Approximate values from a learned model for real and hypothetical materials

Calculations on V_Be^0 in BeZnSe2 (I-42d) (Be-rich) with ML-r2SCAN+rVV10 yield a formation enthalpy of 3.9 eV.
With ML-r2SCAN+U, we obtain for V_Cu^0 in Cu3Mn2O8 (P-1) (Cu-rich) a formation enthalpy of 3.0 eV.
Calculations on V_Bi^0 in bismuth sesquioxide (Pccn) (Bi-rich) with ML-r²SCAN yield a formation enthalpy of 5.4 eV.
Calculations on a neutral Mg vacancy in Ca2Sr2Mg15 (R-3m) (Mg-rich) with ML-r2SCAN+rVV10 yield a formation enthalpy of 0.9 eV.
With ML-GGA-PBEsol, we obtain for V_C^0 in HfTaC2 (R-3m) (C-rich) a formation enthalpy of 1.1 eV.
With ML-HSE, we obtain for V_O^0 in Ca2SrTeO6 (R-3) (O-rich) a formation enthalpy of 3.6 eV.
With ML-r²SCAN, we obtain for V_Cu^0 in ordered CuIn0.5Ga0.5S2 (I-4) (Cu-rich) a formation enthalpy of 0.5 eV.
With ML-r²SCAN, we obtain for a neutral O vacancy in Y2Pt2O7 (Fd-3m) (O-rich) a formation enthalpy of 3.2 eV.
Calculations on V_Ni^0 in YNi3 (P-4m2) (Ni-rich) with ML-r²SCAN yield a formation enthalpy of 0.7 eV.
Calculations on V_Rh^0 in Rh5Al4Hf4 (P-43m) (Rh-rich) with ML-r²SCAN yield a formation enthalpy of 2.2 eV.
With ML-r²SCAN, we obtain for v_V^0 in VFe5Si4 (P4/mmm) (V-rich) a formation enthalpy of 1.6 eV.
Calculations on a neutral Zr vacancy in Li2Mg3Zr3Ga6 (I-4m2) (Zr-rich) with ML-r²SCAN yield a formation enthalpy of 2.5 eV.